Estimates for ideal, clean interfaces

P-3m1 Ge2As2Te5(0001) on Fm-3m K2PtCl6(111) by surrogate r2SCAN+rVV10 -> work of separation 0.31 J/m²
I4/mcm Ni2B(110) on Fm-3m LiF(100) by surrogate r2SCAN+rVV10 (remark: this method failed a lab check: work of separation) -> work of separation 0.57 J/m²
I41/a CaWO4(001) on R-3m Bi2Te3(0001) by surrogate r2SCAN+rVV10 -> work of separation 0.25 J/m²
P4_2/mnm MoO2(100) on I4/mmm Sr3Ti2O7(001) by surrogate r2SCAN+rVV10 (remark: this method failed a lab check: work of separation) -> work of separation 0.91 J/m²
Cu3Au(111) on a VSi-terminated V3Si(001) substrate by surrogate r2SCAN+rVV10 (remark: this method has passed no lab check, and failed one on pairs that react) -> work of separation 3.51 J/m²
Mo(110) on a ZrSi(111) substrate by surrogate r2SCAN+rVV10 (remark: this method has passed no lab check, and failed one on pairs that react) -> work of separation 4.15 J/m²
P6_3/mmc Ti2InN(0001) on R-3c TeO3(01-12) by surrogate r2SCAN+rVV10 (remark: this method failed a lab check: work of separation) -> work of separation 10.61 J/m²
Pm-3n V3Ge(111) on Pm-3m ZrIr3(111) by surrogate r2SCAN+rVV10 -> work of separation 4.67 J/m²
Pbcn Rh2O3(010) on Cmcm Gd3NbO7(100) by surrogate r2SCAN+rVV10 -> work of separation 1.98 J/m²
P4_2/mnm TaO2(100) on Pm-3m Pd3Sn(110) by surrogate r2SCAN+rVV10 -> work of separation 1.49 J/m²
Fm-3m DyH2(110) on Cm AlGa3N4(010) [wurtzite (11-20)] by surrogate r2SCAN+rVV10 (remark: this method failed a lab check: work of separation) -> work of separation 1.73 J/m²
P6/mmm TiB2(10-12) on I-4 Ni3P(110) by surrogate r2SCAN+rVV10 -> work of separation 3.55 J/m²